compound; space group; system; functional; remark; result
YNbPt2Sn2; Pmn21; -; ML-DFT-r2SCAN; -; effective mass of electrons 0.83 m_e
Ag2CdSiS4; #121; -; ML-DFT-r2SCAN; -; ε_elec from r2SCAN 5.87
AuSb3; #166; -; ML-r²SCAN+rVV10; -; Drude plasma energy ħΩ_p 8.84 eV
YCu3S3; #162; -; ML-DFT-r2SCAN; -; estimated VBM–CBM gap 1.41 eV
Na3SrNp3CoP2O16; P21/c; -; ML-r²SCAN+U and HSE06; -; static dielectric constant ε0 12.4
Ge channel with an a-Al0.8Ta0.2O1.03N0.44 dielectric; -; -; ML-r²SCAN with hybrid band edges; "a learned potential made the glass; this method failed a lab check"; conduction-edge offset (barrier for electrons) 2.01 eV
Cs6K9I3Cl2O5; #140; -; ML-DFT-r2SCAN; -; formation enthalpy -1.53 eV per atom
PbBa/a-HfO2; -; -; ML-DFT-r2SCAN; a learned potential made the glass; W_sep (unrelaxed) 1.82 J m⁻²
TlHgGaF6; #149; -; ML-DFT-r2SCAN; -; hole effective mass 1.76 m_e
non-crystalline B28.8Bi11.2O60; -; -; ML-r²SCAN with HSE06's shift; "a learned potential made the glass; this method failed a lab check"; estimated Tauc gap 4.50 eV
chalcopyrite silver gallium telluride; -; Te-on-Ga antisite (TeGa), in the growth that favours it most; ML-r²SCAN with HSE06 band edges; further charges may be stable; defect formation energy at mid-gap 1.55 eV
Sc4FeRu5; P4/mmm; (111) surface; ML-DFT-r2SCAN; -; work function 3.92 eV
PdCoO2(0001)/HfS2(0001); -; -; ML-r²SCAN+rVV10 with HSE06 band edges; this method failed a lab check; electron barrier height 0.28 eV
SrCo2Y2; #70; (010)-oriented surface; ML-DFT-r2SCAN; -; work function 2.77 eV
AlxGa1−xAs (x = 0.375)/AlP interface on AlSb(110); -; -; ML-HSE06 + spin-orbit coupling; this method failed a lab check; hole barrier from Al0.375Ga0.625As into AlP 0.50 eV
amorphous Sb77Y14Ta9 oxynitride with 29% N; -; -; ML-DFT-r2SCAN; a learned potential made the glass; ΔEf -1.59 eV per atom
ZnTa2N4; P-3m1; -; ML-DFT-r2SCAN; -; effective mass of electrons 0.80 m_e
non-crystalline Si31Zr2.3O66.7; -; -; ML-r²SCAN with HSE06's shift; "a learned potential made the glass; this method failed a lab check"; estimated Tauc gap 6.38 eV
TiRh3Zn2; #164; (0001)-oriented surface; ML-DFT-PBEsol; -; surface energy σ 2.24 J m⁻²
ordered Sr0.5Ca0.5O2; #123; neutral O monovacancy (VO), O-rich; ML-DFT-r2SCAN; -; ΔEf 0.37 eV
WN(0001)/SrSe(100); -; -; ML-r²SCAN+rVV10 with HSE06 band edges; this method failed a lab check; electron barrier height 0.43 eV
SrAlSb2; #15; -; ML-DFT-HSE06; -; ε∞ 10.8
CsMg2F5; #167; -; ML-DFT-r2SCAN; without LO-TO splitting; highest Γ-point phonon frequency 544 cm⁻¹
C10H12La2O16; #14; -; ML-r²SCAN+rVV10; -; effective mass of electrons 8.6 m_e
amorphous Ge0.5Nb0.5O1.93N0.21 on GaN; -; -; ML-r²SCAN with hybrid band edges; "a learned potential made the glass; this method failed a lab check"; conduction-edge offset (barrier for electrons) 0.97 eV
Si30BC28N; #70; -; ML-DFT-r2SCAN; without LO-TO splitting; highest Γ-point phonon frequency 980 cm⁻¹
SnGe4Si3; Amm2; -; ML-r²SCAN+rVV10; -; formation enthalpy 0.04 eV per atom
InxGa1−xN (x = 0.125)/InxAl1−xN (x = 0.25) interface on Al0.875Ga0.125N(0001); -; -; ML-HSE06 + spin-orbit coupling; this method failed a lab check; hole barrier from In0.125Ga0.875N into In0.25Al0.75N 0.34 eV
BaCuSi2O6; I41/acd; at 300 K; ML-DFT-r2SCAN; -; isotope-pure lattice thermal conductivity (LTC) 1.72 W/mK
GdPt3Si; #99; -; ML-r²SCAN+rVV10; -; B0 181 GPa
C14H10ClP; #4; Cl-on-C antisite (ClC); ML-DFT-HSE06; further charges may be stable; (+/0) level relative to the valence band maximum 1.57 eV
Ca5Au2/SiGe(100) Schottky junction; -; -; ML-DFT-r2SCAN; -; interfacial energy -0.34 J m⁻²